Calculated results with some random noise added

* silicon, B on the Si sublattice in the first coordination shell of the Al-on-Si substitution: approximate HSE06 (remark: Al_Si–B_Si(0) may not be converged) binding energy for Al_Si(-1) + B_Si(-1) + 2 h⁺ → Al_Si–B_Si(0) 0.27 eV
* monoclinic HfO2, interstitial Au carrying total charge -1: approximate r2SCAN (remark: The r2SCAN search in 96 sites also met a path whose top is at only about 1.6 eV) rate-limiting migration barrier (within the (1 0 0) plane) 2.37 eV